Please note that all values here are machine-learned estimates of the indicated method's results, not actual calculations or measurements. Some random noise has been added.

With the surrogate r2SCAN+rVV10 functional, the relaxed separation work (lower of the values for leaving the impurity on the film or on the substrate) for the interface between RuAl(110) and WC-ended W2C(110) (ζ-Fe2N structure) containing an amount of N equivalent to 3/4 ML (remark: this method has passed no lab check, and failed one on pairs that react) works out to 2.4 J/m².
The surrogate HSE06 result for the trap binding energy (last interstitial only, all species neutral, positive if trapped) of an extra Cu atom between lattice sites bound to a vacancy decorated with two Mg on adjacent substitutional sites in Si (Fd-3m) is about 1.5 eV.
With the surrogate r2SCAN functional, the relaxed work of adhesion for Pd(001) bonded to rutile-type TiO2(110) with 8.5 atoms/nm² of F in between (remark: not checked against measurements) works out to 1.00 J/m².
Evaluating the bulk-to-interface segregation energy for the Ru_i defect in the interfacial region of ZrGe/Ge(001) (remark: an idealized interface) with surrogate r2SCAN gives -3.1 eV.
In surrogate r2SCAN, the segregation energy (final minus initial energy as the dopant leaves the semiconductor interior for the best interface site) associated with substitutional Te where Sn (white tin) meets Ge(001) (remark: an idealized interface) is -1.87 eV.
The predicted dopant segregation energy for Zn on a host lattice site at the interface of Si(001) with an overlayer of CaPb3 (remark: an idealized interface), using surrogate r2SCAN, is -2.0 eV.
This section concerns HfSiO4 (I41/amd) containing W substituting for Hf and substitutional Sn on the Hf site as nearest neighbours, whose pairing energy (isolated neutral defects minus neutral pair, positive if bound) in surrogate HSE06 is 1.54 eV.
The predicted total complex binding energy (summed formation energies of the neutral constituents minus that of the neutral cluster) for a vacancy decorated with one B and two In on adjacent substitutional sites in silicon, using surrogate HSE06, is 4.2 eV.
Surrogate HSE06 neutral-pair binding energy for one Nb atom in place of a host Si atom with P occupying one Ge site as its nearest neighbour in SiGe, ordered as zinc blende (the real alloy is random): 1.5 eV.
The table lists the surrogate r2SCAN relaxed adhesion energy (work per area to split the interface, minimized over which surface keeps the impurity) for Cr(110) on Ta-ended tungsten carbide-type TaN(10-12) with B impurities at 8.8e14 cm⁻² where the two meet (remark: not checked against measurements) as 5.26 J/m2.
Evaluating the minimum segregation energy (interface minus semiconductor interior, at the most favourable site) for B at an interstitial site at the plane of contact between La5Si3 and Ge(111) (remark: an idealized interface) with surrogate r2SCAN gives -4.5 eV.
Applied to the Au interstitial adjacent to a substitutional Ba atom in silicon (remark: all defects neutral), surrogate HSE06 gives the pair binding energy as 2.5 eV.
Our surrogate r2SCAN estimate of the minimum segregation energy (interface minus semiconductor interior, at the most favourable site) for ZrPt3 on SiGe(001) with Mg on a host lattice site at the interface (remark: an idealized interface) is -1.1 eV.
For reference, the surrogate r2SCAN interfacial dopant segregation energy for N occupying one Ge site at the NiAs/Ge(001) interface (remark: an idealized interface) is -2.01 eV.
As for β-YF3-type YF3(010) covered first with 4.8e14 atoms/cm² of N and then with Nb(110) (remark: not checked against measurements), the work of separation with surrogate r2SCAN comes out at 0.63 J/m².
The surrogate r2SCAN result for the relaxed separation energy per unit area of the Nb(110)/Ru-ended RuSi(111) (caesium chloride structure) interface with 2.6 atoms/nm² of N (remark: not checked against measurements) is about 3.69 J/m2.
[surrogate r2SCAN] The interfacial segregation energy (energy at the preferred interface site, taking the semiconductor interior as zero) for one Pt atom in an interstitial position placed at the VCoSi-on-Si(111) interface (remark: an idealized interface) is about -2.1 eV.
